Learned estimates of DFT results for possibly hypothetical materials (not first-principles results).

With ML-r2SCAN meta-GGA, we obtain for SrLu2O2 (space group I4/mmm) a formation energy per atom of -2.54 eV atom⁻¹.
Calculations on the BiCa2K3O6(0 0 1) surface (space group #12) with ML-r2SCAN meta-GGA yield a surface formation energy of 0.77 J/m2.